Estimates, from a fitted model

# ML-estimated ε_∞; ML-estimated volume modulus [GPa]; ML-estimated band gap energy [electronvolts]; ML-estimated T_m [K]
Li3S4V | 4.42 23.3 2.2 1012
AgO2Y | 4.46 116 3.7 2044
GeNa4SiSnTe6 | 7.7 21.3 1.3 827
SiS6Ir2 | 10.4 97 1.7 1480
Ti2Dy2S7 | 10.6 87 0.79 1547
Au3NbS3 | 8.9 47.1 1.7 1028
hexagonal Al0.6016B0.0384In0.13Ga0.23N [#186] | 4.59 189 4.1 2076
RbInPtSe4 | 6.8 23.2 1.4 1005
NaF0.96Br0.04 | 1.76 45.3 10.0 1239
BaMn4V4O15 | 4.46 87 1.7 1367
Bi2Se2.85Te0.15 | 22.9 40.5 0.41 967
Cl2Dy2Ge7O17 | 3.16 87 4.8 1495
MnIn0.32Sb1.68Te4 | 26.4 31.8 0.38 900
CeO3Ti | 5.4 163 0.74 2450
Er2Cr2O7 | 6.0 187 0.9 2053